Estimates from a network trained on simulations for real and hypothetical materials:

compound  space group  functional  real permittivity ε′ at 633 nm
MnZn4In3Cu2  Cc  ML-r²SCAN  -19
La21Y7Al31Ag7  R3  ML-r²SCAN  -4
LiPr4Ga12  I222  ML-r²SCAN  0
monoclinic Ca$_4$MgRu  C2/c, no. 15  ML-r²SCAN  -7
tetragonal Rh$_2$Ni$_9$In  P4/mmm, no. 123  ML-r²SCAN  -13
orthorhombic Ru$_3$NiC$_2$  Fmm2, no. 42  ML-r²SCAN  3
monoclinic HfZrAl$_2$Ga  C2/m, no. 12  ML-r²SCAN  4
orthorhombic HfIrSi  Pnma, no. 62  ML-r²SCAN  10
orthorhombic Mg$_5$Zn$_2$Pd  Pbam, no. 55  ML-r²SCAN  -26
orthorhombic SiMgZn  Pnma, no. 62  ML-r²SCAN  24
orthorhombic TiMn$_3$Nb$_3$Au$_2$  Cmce, no. 64  ML-r²SCAN  -1
Pr4Ir8Os7Ru  P-62m  ML-r²SCAN  -2